Neither calculated nor measured, every value below is a machine-learned model's estimate of what the named method would find. Some random noise has been added.

Q: What is the ML-DFT (r2SCAN) interfacial segregation energy (energy at the preferred interface site, taking the semiconductor interior as zero) for a single zinc interstitial at the TaB/Si (110) interface (remark: an idealized interface)? A: about -2.1 eV.
The ML-hybrid DFT (HSE06) functional places the binding energy Eb (positive = bound) for neutral pair from neutral constituents for the complex formed by an iron atom occupying a cadmium lattice site and a tantalum atom occupying a cadmium lattice site in cubic CdTe at 0.9 eV.
Q: What is the ML-hybrid DFT (HSE06) binding energy of the complex for neutral pair from neutral constituents (positive if bound) for hafnium in an interstitial position complexed with fluorine in an interstitial position (Hf_{i}–F_{i}) in zinc-blende ZnS? A: 3.8 eV.
ML-hybrid DFT (HSE06) puts the binding energy for neutral pair from neutral constituents (energy cost of separating the pair) for an Ag interstitial next to a Mn interstitial in MgO at 2.3 eV.
At the ML-hybrid DFT (HSE06) level, the association energy (neutral pair from neutral constituents, positive = bound) for Mo on Ca's site next to interstitial Cu in CaF2 (Fm-3m) is 0.66 eV.
System: Cu on Ce's site next to Mg on Ce's site in ceria (CeO2) (Fm-3m); functional: ML-hybrid DFT (HSE06); binding energy (positive if they attract) (between neutral defects): 0.37 eV.
What does ML-hybrid DFT (HSE06) give for the binding energy (positive if they attract) (between neutral defects) of Cr on Al's site next to interstitial Cl in zinc-blende AlAs (F-43m)? 1.1 eV.
If ML-hybrid DFT (HSE06) is used for a vacant site bordered by three Bi and one P in substitutional positions in diamond cubic Si (No. 227) (remark: all defects neutral), the resulting overall binding energy is 6.97 eV.
ML-r²SCAN+rVV10 predicts the work of separation for a film of Sn (100) on V-terminated V₂AlC (0001) (211 MAX structure) with oxygen at a coverage of 0.50 ML at the interface (remark: this method has passed no lab check, and failed one on pairs that react) to be 1.8 J m⁻².
The ML-r²SCAN+rVV10 work of separation (relaxed, with the impurity staying on whichever surface gives the lower energy) for the Pd (111)-on-SiO₂ (101) (α-cristobalite structure) interface carrying zirconium at a coverage of 0.75 ML (remark: this method failed a lab check: a work of adhesion's change between two substrates) is 1.3 J m⁻².
The ML-hybrid DFT (HSE06) prediction for the binding energy (positive if they attract) (between neutral defects) of the Co_{i}-Ta_{i} complex in zinc-blende Si0.5Ge0.5 (modeled as an ordered alloy) is 1.2 eV.
For a layer of Au (111) on a substrate of TaSi₂ (101̄1) (C40 structure) with 2/3 ML of manganese sandwiched between them (remark: this method has passed no lab check, and failed one on pairs that react), the ML-r²SCAN+rVV10 relaxed separation work is about 2.7 J m⁻².
Based on ML-hybrid DFT (HSE06), the binding energy of the complex (positive means attraction) for neutral pair from neutral constituents for the Ruᵢ–P_S center in 2H-tungsten disulfide (P6₃/mmc, no. 194) is estimated at about 2.01 eV.
According to ML-hybrid DFT (HSE06), the pairing energy (isolated neutral defects minus neutral pair, positive if bound) for the nearest-neighbour pair of calcium substituting for W and an adsorbed zirconium atom in WSe₂ monolayer equals 1.3 eV.
With ML-hybrid DFT (HSE06), the interstitial trapping energy (energy before capture minus energy after, neutral charge states throughout) for the complex formed when interstitial oxygen joins a vacancy whose nearest neighbours include three Mg in diamond cubic Si (Fd-3m) is 3.4 eV.
